Estimated by a model fitted to DFT

TiSi(001) (Pnma) grown on RbTbS2(10-14) (R-3m) | ML-r²SCAN+rVV10 (remark: this method failed a lab check: work of separation) | work of separation W_sep 0.81 J m-2
Bi(01-15) (R-3m) grown on Mg2Ge(111) (Fm-3m) | ML-r²SCAN+rVV10 (remark: this method failed a lab check: work of separation) | work of separation W_sep 0.64 J m-2
ZrMo2(110) (Fd-3m) grown on W(110) (Im-3m) | ML-r²SCAN+rVV10 | work of separation W_sep 5.26 J m-2
R-3m GaGeTe(0001) on P4/nmm LaOF(101) | ML-r²SCAN+rVV10 | work of separation W_sep 0.38 J m-2
AuSn4(110) (Ccce) grown on MgB2(10-11) (P6/mmm) | ML-r²SCAN+rVV10 | work of separation W_sep 1.46 J m-2
Hf2Si(101) (I4/mcm) grown on Rb2O(111) (Fm-3m) | ML-r²SCAN+rVV10 (remark: this method failed a lab check: work of separation) | work of separation W_sep 1.45 J m-2
PtIn2(111) (Fm-3m) grown on C(111) (Fd-3m) | ML-r²SCAN+rVV10 (remark: this method failed a lab check: work of separation) | work of separation W_sep 2.37 J m-2
Pm-3m ThTe(110) on I4/m Hf5Te4(110) | ML-r²SCAN+rVV10 | work of separation W_sep 1.32 J m-2
Ir(111) on Zr-terminated SrZrO3(101) (orthorhombic perovskite type) | ML-r²SCAN+rVV10 (remark: this method failed a lab check: a work of adhesion's change between two substrates) | work of separation W_sep 1.48 J m-2
Co2MnAl(100) (Fm-3m) grown on Ca3SnO(110) (Pm-3m) | ML-r²SCAN+rVV10 (remark: this method failed a lab check: work of separation) | work of separation W_sep 1.52 J m-2
MoS2(0001) (P6_3/mmc) grown on CaS(100) (Fm-3m) | ML-r²SCAN+rVV10 | work of separation W_sep 0.33 J m-2
Rh(111) on TiO2(001) (anatase structure) | ML-r²SCAN+rVV10 (remark: this method failed a lab check: a work of adhesion's change between two substrates) | work of separation W_sep 1.51 J m-2
Ru(0001) on NiSi2(111) (fluorite type) | ML-r²SCAN+rVV10 (remark: this method has passed no lab check, and failed one on pairs that react) | work of separation W_sep 4.4 J m-2
WC(10-10) (P-6m2) grown on ZnF2(100) (P4_2/mnm) | ML-r²SCAN+rVV10 (remark: this method failed a lab check: work of separation) | work of separation W_sep 0.54 J m-2
CrO2(100) (P4_2/mnm) grown on LuNbO4(010) (C2/c) | ML-r²SCAN+rVV10 (remark: this method failed a lab check: work of separation) | work of separation W_sep 1.01 J m-2
P63/mmc Co(10-10) on P63/mmc Sr(10-11) | ML-r²SCAN+rVV10 | work of separation W_sep 2.49 J m-2
ZrRu(100) (Pm-3m) grown on Mg2Si(111) (Fm-3m) | ML-r²SCAN+rVV10 (remark: this method failed a lab check: work of separation) | work of separation W_sep 3.42 J m-2
CoSn2(101) (I4/mcm) grown on NaF(100) (Fm-3m) | ML-r²SCAN+rVV10 (remark: this method failed a lab check: work of separation) | work of separation W_sep 0.26 J m-2
NdB6(111) (Pm-3m) grown on Ag(111) (Fm-3m) | ML-r²SCAN+rVV10 | work of separation W_sep 1.59 J m-2
Ni3S2(01-12) (R32) grown on CdSnP2(110) (I-42d) | ML-r²SCAN+rVV10 (remark: this method failed a lab check: work of separation) | work of separation W_sep 1.38 J m-2
Mo(111) (Im-3m) grown on BaO2H2(001) (P2_1/c) | ML-r²SCAN+rVV10 (remark: this method failed a lab check: work of separation) | work of separation W_sep 1.13 J m-2
Nb6C5(021) (C2/m) grown on NbB(010) (Cmcm) | ML-r²SCAN+rVV10 | work of separation W_sep 3.88 J m-2
P3112 V6C5(0001) on Cmcm ZrSi2(010) | ML-r²SCAN+rVV10 | work of separation W_sep 4.44 J m-2
HoS(100) (Fm-3m) grown on CuSe2(001) (Pnnm) | ML-r²SCAN+rVV10 | work of separation W_sep 1.37 J m-2